Machine-learning estimates, not calculations

tetragonal Zr2Si(001) on top of cubic V3Si(100)
functional: ML-estimated r2SCAN+rVV10
interfacial work of separation: 4.29 J/m^2

Fm-3m Pt(110) on C2/c SrAl4O7(110)
functional: ML-estimated r2SCAN+rVV10
remark: this method failed a lab check: work of separation
interfacial work of separation: 1.9 J/m^2

Al(111) on top of TaC(001) (rock salt structure)
functional: ML-estimated r2SCAN+rVV10
remark: this method has passed no lab check, and failed one on pairs that react
interfacial work of separation: 1.78 J/m^2

Pm-3m BaMoO3(100) on Cmcm Nb2B3(010)
functional: ML-estimated r2SCAN+rVV10
interfacial work of separation: 3.26 J/m^2